Rough figures, taken from calculations and perturbed at random.

Approximate r2SCAN puts the solute-vacancy binding energy (positive if they attract) for the Ni–vacancy pair moving on the Mo sublattice in bcc Mo at about 0.22 eV.
Next is Ar hopping between interstitial positions in zincblende ZnSe (neutral), where approximate HSE06 puts the migration barrier (in all three dimensions) at 0.51 eV.
For a system consisting of the Ta<sub>Hf</sub>–C<sub>O</sub> pair in polar orthorhombic HfO<sub>2</sub> (Pca2<sub>1</sub>, orthorhombic) (remark: some electrons of C_O–Ta_Hf(-5) may be the host's own; C_O–Ta_Hf(-5) may not be converged; some electrons of C_O–Ta_Hf(-7) may be the host's own; C_O–Ta_Hf(-7) may not be converged), the approximate HSE06 transition level above valence band (-5/-7) is about 6.07 eV.
For a system consisting of N on O's site next to a vacancy of O in anatase TiO2 (I41/amd) (remark: N_O–v_O(+1) is lower with its parts further apart; a level of N_O–v_O may be missing), the approximate HSE06 binding energy (positive if they attract) (between neutral defects) is 1.9 eV.
The approximate r2SCAN data give the segregation energy at the deepest site for Au alloyed with Cr (T = 800 K) as 0.2 eV.
For the hole barrier of the diamond(110)–VSi<sub>2</sub> interface (remark: this method failed its lab check), approximate r2SCAN with HSE06 band edges yields about 1.08 eV.
